The ML-estimated bulk modulus of GdGe4O is 87 GPa (room temperature). The ML-estimated bulk modulus of Ba5Bi3S is 29.1 GPa (room temperature).